compound  space group  theory  width of the hyperbolic region [eV]
orthorhombic UAlGe2Pd6W4  Pmc21, no. 26  ML-DFT-r2SCAN  0.00
Mn2In2CoPdAu9  R3  ML-DFT-r2SCAN  0.00
monoclinic Zn5Mo2  C2/m, no. 12  ML-DFT-r2SCAN  0.00
KW19N30  Amm2  ML-DFT-r2SCAN  0.02
tetragonal ScMg5Ag4  P4/mmm, no. 123  ML-DFT-r2SCAN  0.00
hexagonal Sr3Ir9Sn3Si2  P-62m, no. 189  ML-DFT-r2SCAN  0.00
tetragonal Ca4Al6Te2Pd5Pt6  I4/mmm, no. 139  ML-DFT-r2SCAN  0.00
Hf4B6Mo2Ir5Rh3  Pmn21  ML-DFT-r2SCAN  0.00
orthorhombic YAl5Pt6  Cmmm, no. 65  ML-DFT-r2SCAN  0.00
tetragonal Ca2RhIn8  P4/mmm, no. 123  ML-DFT-r2SCAN  0.00
orthorhombic Hf6Ti12Si9P3C  Amm2, no. 38  ML-DFT-r2SCAN  0.00
LaCu2AuC  R3m  ML-DFT-r2SCAN  0.00
tetragonal Zr3Ru2Ni  P4/mmm, no. 123  ML-DFT-r2SCAN  0.00
monoclinic Ca5Mg6  C2/m, no. 12  ML-DFT-r2SCAN  0.00
rhombohedral RbCu4Sb2  R-3m, no. 166  ML-DFT-r2SCAN  0.61
monoclinic Ba2RuTa2  C2/m, no. 12  ML-DFT-r2SCAN  0.00
trigonal RuIr2Pd2  P-3m1, no. 164  ML-DFT-r2SCAN  0.00
Bi8C3Te4N  R-3m  ML-DFT-r2SCAN  0.00
tetragonal La4AgPd3  P4/mmm, no. 123  ML-DFT-r2SCAN  0.00
orthorhombic Hf5Ti21In3Fe14Pt7  Pmm2, no. 25  ML-DFT-r2SCAN  0.00
Ni16RuRh7O48  R-3m  ML-r²SCAN+rVV10  0.00
orthorhombic La3Au9Ga2  Immm, no. 71  ML-DFT-r2SCAN  0.00
IrZn2Al  I4/mmm  ML-DFT-r2SCAN  0.00
rhombohedral Sc4IrPd2Ga  R-3m, no. 166  ML-DFT-r2SCAN  0.00